Calculated results with some random noise added

Within approximate HSE06, substitutional lanthanum on the hafnium sublattice next to lanthanum replacing a hafnium atom in polar orthorhombic HfO2 (remark: the host may rearrange around La_Hf–La_Hf(+2); the host may rearrange around La_Hf(+1)) is found to have a defect-pair binding energy for La_Hf(+1) + La_Hf(+1) → La_Hf–La_Hf(+2) of 0.33 eV. Ge on Al's site next to La on Al's site in α-Al2O3 was studied in approximate HSE06, where its binding energy of the complex formed via Ge_Al(+1) + La_Al(+2) → Ge_Al–La_Al(+3) equals 0 eV. Au replacing a Si atom paired with Bi replacing a Si atom in silicon was studied in approximate HSE06, where its complex binding energy, Au_Si(-1) + Bi_Si(+1) → Au_Si–Bi_Si(0) equals 0.74 eV. An Al atom occupying a Zr site paired with Ti at a Hf site in Hf0.5Zr0.5O2 in hafnia's polar orthorhombic form, with Hf and Zr in alternate (001) planes was studied in approximate HSE06 (remark: the host may rearrange around Al_Zr–Ti_Hf(+2); the host may rearrange around Al_Zr(+1)), where its fixed-charge binding energy (q = +2) equals 0.36 eV. Within approximate r2SCAN, Cl on O moving with a neighbouring V_O, q = +3 in ZrSiO4 (zircon-type) is found to have a migration energy (in all three dimensions) of 3.26 eV. Within approximate HSE06, a nearest-neighbor pair of substitutional S on the N sublattice and a Li_Ga substitution in wurtzite GaN is found to have a E(0/-1) − E_VBM of 1.14 eV. A V_C vacancy in 4H-SiC (P63mc) was studied in approximate HSE06, where its -1/-2 level relative to the VBM equals 2.83 eV. The -5 state of Al_Ge + V_Ge complex in rutile GeO2 was studied in approximate r2SCAN (remark: The guest and the vacancy have formal charges of one sign, so they may repel, and be kept together only by the definition), where its migration energy (along [1 -1 0]) equals 2.78 eV. Within approximate HSE06, one C atom in place of a host N atom paired with the Si-on-Al substitution at nearest-neighbour distance in wurtzite AlN is found to have an energy gain upon C_N(0) + Si_Al(+1) → C_N–Si_Al(+1) of 0.92 eV. A complex of a F atom occupying an O site and Fe replacing a Ga atom in monoclinic Ga2O3 was studied in approximate HSE06, where its E(+2/+1) − E_VBM equals 0.68 eV.